Rough figures, taken from calculations and perturbed at random.

Property: E_bind (isolated defects minus complex) for neutral defects; system: a lanthanum dopant on a zirconium site next to a gallium dopant on a zirconium site (La_Zr–Ga_Zr) in m-ZrO₂ (remark: the host may rearrange around Ga_Zr–La_Zr(0)); approximate hybrid DFT (HSE06) value: 1.7 eV.
The approximate r2SCAN+rVV10 with HSE06 band edges VBO (ZrSe₃ relative to In₂Se₃-oct) for the 2D heterostructure In2Se3-oct/ZrSe₃ (remark: unreliable, as it has next to no gap; this method failed a lab check: barrier for holes) is 0.38 eV.
Entry for amorphous Ca₀.₆Hf₀.₄O₁.₄ on a ML MoTe₂ substrate (remark: a learned potential made the glass; this method failed its lab check): approximate r2SCAN with hybrid band edges VBO (barrier for holes from MoTe₂ into Ca₀.₆Hf₀.₄O₁.₄) = 1.66 eV.
The approximate DFT (r2SCAN) result for the ΔG_seg at grain boundaries of Hg in hcp Co at 500 K is about -0.7 eV.
The predicted 3D migration barrier for Mn migration by the interstitial mechanism in BN (F-43m, zinc-blende, charge +2, unpaired electrons: 1) (remark: If the spin changes on the way, to 3 unpaired electrons, the barrier in r2SCAN could be as low as 2.72 eV; If the spin changes on the way, to 3 unpaired electrons, the barrier in HSE06 could be as low as 2.59 eV), using approximate DFT (r2SCAN), is about 2.9 eV.
Property: E_m in the (0 0 1) plane; system: diffusion of interstitial nickel in bulk 2H-WS₂ (P6₃/mmc, neutral); approximate hybrid DFT (HSE06) value: about 1.50 eV.
Our approximate HSE06 + SOC estimate of the VBO (In₀.₄₃₇₅Ga₀.₅₆₂₅As relative to AlAs₀.₆₂₅Sb₀.₃₇₅) for InGaAs (In content 43.75%)/AlAsSb (Sb content 37.5%), strained to In₀.₈₁₂₅Ga₀.₁₈₇₅P (001) is about 0.2 eV.
If you need the p-SBH for the amorphous SiO₂–Pt₃Ca interface (remark: a learned potential made the glass; doubtful), approximate r2SCAN with HSE06 band edges gives about 5.5 eV.
Within the approximate hybrid DFT (HSE06) approximation, the metastable acceptor level (0/−) below E_c for a phosphorus dopant on a silicon site next to an oxygen dopant on a nitrogen site (P_Si–O_N) in beta-Si₃N₄ takes the value 0.72 eV.
With exchange and correlation described by approximate r2SCAN+rVV10 with HSE06 band edges, the VBO (BaAu₂P₄ relative to AgInS₂) for an orthorhombic BaAu₂P₄(111)/tetragonal AgInS₂(103) stack is 0.54 eV.
